Machine-learning estimates for real and hypothetical materials:

* NaNb<sub>0.25</sub>Sb<sub>0.75</sub>O<sub>3</sub>/PbZr<sub>0.75</sub>Hf<sub>0.25</sub>O<sub>3</sub> on a (001) SrTiO<sub>3</sub> substrate: an ML model of a dielectric-dependent hybrid + SOC (remark: this method failed a lab check) hole barrier from the first layer into the second -1.54 eV
* β-Al<sub>1.25</sub>In<sub>0.25</sub>Ga<sub>0.5</sub>O<sub>3</sub>/β-InGaO<sub>3</sub> on a (001) β-Al<sub>1.25</sub>In<sub>0.25</sub>Ga<sub>0.5</sub>O<sub>3</sub> substrate: an ML model of a dielectric-dependent hybrid + SOC (remark: this method failed a lab check) hole barrier from the first layer into the second -0.60 eV
* SrSnO<sub>3</sub>/CaHfO<sub>3</sub> on a (001) KNbO<sub>3</sub> substrate: an ML model of a dielectric-dependent hybrid + SOC (remark: this method failed a lab check) hole barrier from the first layer into the second -0.34 eV
* KTa<sub>0.25</sub>Nb<sub>0.75</sub>O<sub>3</sub>/KNbO<sub>3</sub> on a (001) K<sub>0.5</sub>Ag<sub>0.5</sub>NbO<sub>3</sub> substrate: an ML model of a dielectric-dependent hybrid + SOC (remark: this method failed a lab check) hole barrier from the first layer into the second -0.04 eV
* Ca<sub>0.5</sub>Pb<sub>0.5</sub>TiO<sub>3</sub>/PbTiO<sub>3</sub> on a (001) KNbO<sub>3</sub> substrate: an ML model of a dielectric-dependent hybrid + SOC (remark: this method failed a lab check) hole barrier from the first layer into the second 0.06 eV
* PbGeO<sub>3</sub>/Sr<sub>0.5</sub>Pb<sub>0.5</sub>TiO<sub>3</sub> on a (001) KTaO<sub>3</sub> substrate: an ML model of a dielectric-dependent hybrid + SOC (remark: this method failed a lab check) hole barrier from the first layer into the second -0.22 eV
* CaHfO3/K0.5Na0.5SbO3 on HoGaO3(001): an ML model of a dielectric-dependent hybrid + SOC (remark: this method failed a lab check) hole barrier from the first layer into the second 0.50 eV
* BiInO3/K0.5Ag0.5TaO3 on AgTaO3(001): an ML model of a dielectric-dependent hybrid + SOC (remark: this method failed a lab check) hole barrier from the first layer into the second 0.58 eV